Machine-learning estimates, not calculations

When a single In atom replacing Al and one Si atom in place of a host O atom side by side in corundum (Al2O3) is calculated with ML-HSE06 (remark: shallow levels aren't counted), the energy of the +2/+1 transition above the valence band top is 3.16 eV. When a complex of the N_i defect and a single Mo atom replacing Al at nearest-neighbour separation in wurtzite AlN is calculated with ML-estimated HSE06, the binding energy of the pair in charge state +1 is 1.92 eV.